Estimates, from a fitted model

Columns: ML-estimated forbidden gap [eV]; ML-estimated Debye temperature Θ_D [K]; ML-estimated melting point [kelvins]; ML-estimated atomic volume Ω [Å³/atom]
aluminum gallium arsenide Al0.9Ga0.1As is 2.2 380 1722 23
Hg0.1Ga0.8Sb0.9Te0.2 is 0.62 227 867 29
silver copper phosphide Ag0.98Cu0.02P2 is 1.4 289 1012 18.9
In0.995B0.01Te0.8458Se0.1492 is 0.67 161 902 31
CsPbBr2.66Cl0.34 is 2.4 123 800 38
hafnium oxide Hf7O13 (P-1, #2) is 5.6 473 2982 11.5
SiLi8S6 (Pna2_1, #33) is 4.1 447 1271 16.7
Sc0.32In0.68N is 2.1 435 1830 14.2